Estimates, from a fitted model

compound | ML-estimated band gap [eV]
P4/nmm Hg4ICl3O4, 2.77
CsB15, 1.23
TbH6N3O9, 4.02
La0.96Mg0.04NbO4, 4.35
CuO6Ta2, 2.59
Y2Ni0.4Co0.6MnO6, 1.50
CeCuO3, 1.84
AgCs5Ga3PSe9, 2.18